# Predictions of a model fitted to DFT for known or invented materials (not simulated directly)

[ML-r²SCAN+rVV10 with HSE06 band edges] C16H22ORu (P-1, #2), vacant H site (Va_H) (remark: further charges may be stable): trap level Et − Ev (0/1−) = 3.15 eV
[ML-HSE06] La4MnSe7 (Cm): high-frequency dielectric constant = 7.40
[ML-r²SCAN] LaTi10Sn4O19 (R3m): ρ(300 K) = 97 micro-ohm cm
[ML-r²SCAN] amorphous Sr58Zr35Sc7 oxynitride with 20% N (remark: a learned potential made the glass): static k value = 16.5